Q: What does ML-r2SCAN+rVV10 with HSE06 band edges give for Co(0001) deposited on zircon-type YVO4(110)?
A: The electron barrier is 0.43 eV.

Task: estimate the ML-r2SCAN+rVV10 with HSE06 band edges result for Bi(0001) deposited on orthorhombic perovskite-type NaTaO3(010).
Answer: electron barrier 1.12 eV

Q: What does ML-r2SCAN+rVV10 with HSE06 band edges give for Ti(0001) deposited on wurtzite-type BeO(11−20)?
A: The electron barrier is 4.50 eV.

Q: What does ML-r2SCAN+rVV10 with HSE06 band edges give for K(110) on Al2O3(0001) (corundum structure)?
A: The electron barrier is 2.90 eV.

Q: What does ML-r2SCAN+rVV10 with HSE06 band edges give for Ni(111) on Li2CO3(001) (zabuyelite structure)?
A: The electron barrier is 4.10 eV.

Task: estimate the ML-r2SCAN+rVV10 with HSE06 band edges result for Ni(001) on AlF3(11−20) (rhombohedral trifluoride structure).
Answer: electron barrier 2.18 eV

Q: What does ML-r2SCAN+rVV10 with HSE06 band edges give for Pb(001) on La2O3(0001) (A-type sesquioxide structure)?
A: The electron barrier is 2.27 eV.

Q: What does ML-r2SCAN+rVV10 with HSE06 band edges give for Mg(0001) deposited on β-NaFeO2-type MgSiN2(100)?
A: The electron barrier is 2.73 eV.

Q: What does ML-r2SCAN+rVV10 with HSE06 band edges give for Pt3Sn(111) deposited on Al2O3(11−20) (corundum type)?
A: The electron barrier is 3.69 eV.

Q: What does ML-r2SCAN+rVV10 with HSE06 band edges give for Re(0001) on PbF2(111) (fluorite structure)?
A: The electron barrier is 2.32 eV.

Q: What does ML-r2SCAN+rVV10 with HSE06 band edges give for In(101) on Zr-ended SrZrO3(101) (orthorhombic perovskite structure)?
A: The electron barrier is 1.62 eV.

Task: estimate the ML-r2SCAN+rVV10 with HSE06 band edges result for Al3Sc(111) on ZrO2-ended BaZrO3(001) (cubic perovskite structure).
Answer: electron barrier 1.02 eV

Q: What does ML-r2SCAN+rVV10 with HSE06 band edges give for In(101) deposited on Si3N4(10−10) (α-silicon nitride type)?
A: The electron barrier is 3.87 eV.

Q: What does ML-r2SCAN+rVV10 with HSE06 band edges give for Au(001) deposited on TiO2-terminated cubic perovskite-type BaTiO3(001)?
A: The electron barrier is 0.38 eV.

Q: What does ML-r2SCAN+rVV10 with HSE06 band edges give for Cu(001) deposited on orthorhombic perovskite-type LaGaO3(010)?
A: The electron barrier is 2.84 eV.

Task: estimate the ML-r2SCAN+rVV10 with HSE06 band edges result for Rh(001) deposited on B-type pentoxide-type Ta2O5(100).
Answer: electron barrier 1.36 eV

Q: What does ML-r2SCAN+rVV10 with HSE06 band edges give for K(110) on PbWO4(101) (scheelite structure)?
A: The electron barrier is 0.59 eV.

Q: What does ML-r2SCAN+rVV10 with HSE06 band edges give for Pt(001) deposited on antifluorite-type Na2O(111)?
A: The electron barrier is 2.57 eV.

Task: estimate the ML-r2SCAN+rVV10 with HSE06 band edges result for Nb(110) deposited on La-terminated X1 oxyorthosilicate-type La2SiO5(010).
Answer: electron barrier 1.73 eV

Q: What does ML-r2SCAN+rVV10 with HSE06 band edges give for Zr(0001) deposited on γ-LiAlO2-type LiAlO2(100)?
A: The electron barrier is 1.70 eV.

Task: estimate the ML-r2SCAN+rVV10 with HSE06 band edges result for Pb(111) deposited on Si-terminated X1 oxyorthosilicate-type La2SiO5(010).
Answer: electron barrier 2.20 eV

Q: What does ML-r2SCAN+rVV10 with HSE06 band edges give for Bi(0001) deposited on Hf-terminated orthorhombic perovskite-type SrHfO3(010)?
A: The electron barrier is 3.12 eV.

Q: What does ML-r2SCAN+rVV10 with HSE06 band edges give for Pt(001) deposited on M′-fergusonite-type YTaO4(−111)?
A: The electron barrier is 2.59 eV.

Q: What does ML-r2SCAN+rVV10 with HSE06 band edges give for Co(0001) on BaO-ended BaSnO3(001) (cubic perovskite structure)?
A: The electron barrier is -0.41 eV.